Crystal	Theory	Remark	φ_Bn [eV]
Fm-3m ZrN(100) on I-42d ZnGeP2(100)	ML-r2SCAN+rVV10 with HSE06 band edges	this method failed a lab check	1.31